Surrogate-model predictions

beta-Si3N4, complex of the Ag_Si substitutional defect and substitutional Al on the Si site at nearest-neighbour separation / ML-estimated HSE06 / energy lowering upon pairing, Ag_Si(+1) + Al_Si(0) → Ag_Si–Al_Si(+1) 0.37 eV
β-Ga2O3, O_i defect and the Be interstitial on neighbouring sites / ML-HSE06 (remark: shallow levels aren't counted) / ε(+2/0) referenced to the valence band edge 2.06 eV
diamond cubic Si, tellurium substituting for silicon beside silver substituting for silicon / surrogate HSE06 / binding energy (attraction positive) for Ag_Si(-1) + Te_Si(0) → Ag_Si–Te_Si(-1) 2.16 eV
α-Al2O3, C atom at an interstitial site beside substitutional Hf on the Al sublattice / ML-HSE06 / pair binding energy at total charge 0 1.76 eV
m-HfO2, interstitial Cu paired with a Cu atom at an interstitial site / estimated HSE06 (remark: shallow levels aren't counted) / +4/+3 charge-state transition energy above the VBM 1.85 eV
zinc-blende GaAs, Mo replacing a Ga atom paired with a C interstitial / surrogate HSE06 (remark: shallow levels aren't counted) / transition level above valence band (0/-1) 0.99 eV
quartz-type GeO2, Ta_Ge-Y_Ge pair / ML-HSE06 / Fermi-level-dependent binding energy at mid-gap 0.98 eV
BAs in F-43m, diffusing Mn interstitials carrying total charge +2, zinc-blende / ML-HSE06 / activation energy for migration 1.85 eV
3C-SiC, O on the C sublattice in the first coordination shell of one Be atom in place of a host Si atom / ML-estimated HSE06 (remark: shallow levels aren't counted) / +1/0 level relative to the VBM 0.04 eV
wurtzite GaN, diffusing Cd interstitials in charge state +2 / ML-estimated r2SCAN / energy barrier for diffusion (excluding formation) 0.96 eV
bixbyite In2O3 in Ia-3, 1NN complex of Lu on the In sublattice with an extra Li atom between lattice sites / ML-estimated HSE06 / complex binding energy with E_F at the host's own trapped hole's level 0 eV
HfZrO4 in Pc, Ta substituting for Hf next to a F interstitial, an ordered alloy / ML-HSE06 (remark: shallow levels aren't counted) / transition level for +1/0 relative to the VBM 0.98 eV
anatase TiO2, nearest-neighbor pair of Se on the O site and Ba on the Ti site / surrogate HSE06 (remark: shallow levels aren't counted) / ε(+4/+2) above the valence band maximum 1.71 eV
monoclinic ZrO2, Ba_Zr-Hf_Zr pair / estimated HSE06 / binding energy for Ba_Zr(-2) + Hf_Zr(0) → Ba_Zr–Hf_Zr(-2) 0.03 eV
Si2N2O in Cmc21, C_N-Y_Si pair / ML-predicted HSE06 / binding energy (positive if they attract) (C_N(0) + Y_Si(0) → C_N–Y_Si(0)) 0.54 eV
wurtzite AlN, Li_Al substitutional defect next to substitutional Fe on the Al site / ML-estimated HSE06 / pair binding energy at total charge -1 0.36 eV
tetragonal SrTiO3 in I4/mcm, Al_Ti-Co_i complex / surrogate HSE06 (remark: shallow levels aren't counted) / transition level above valence band (+1/0) 2.24 eV
C in Fd-3m, nearest-neighbour pair of O substituting for C and one Fe atom in an interstitial position / ML-predicted HSE06 / E_B (neutral) 4.48 eV
2H-MoS2, single Be interstitial next to a single Ta atom replacing Mo / surrogate HSE06 / fixed-charge binding energy (q = 0) 0.47 eV
2H-WSe2, complex of interstitial F and P on the Se sublattice at nearest-neighbour separation / surrogate HSE06 (remark: shallow levels aren't counted) / (0/-1) level measured from the valence band maximum 0.18 eV
rock-salt MgO, C on O's site next to Sc on Mg's site / ML-estimated HSE06 (remark: shallow levels aren't counted) / +3/+2 transition level relative to the CBM (downward) 4.82 eV